Formula	Space group	System	Method	Result
Mn5SiB2	I4/mcm, No. 140	neutral Mn vacancy, Mn-rich	ML-r2SCAN	defect formation energy 1.9 eV
YAu2Al4Si	P4/nmm	-	ML-r2SCAN	bulk modulus B0 111 GPa